Machine-learning estimates, not calculations

- ferroelectric orthorhombic HfO2, Nb on the Hf sublattice directly beside the Hf vacancy: estimated HSE06 complex binding energy for total charge -3 1.15 eV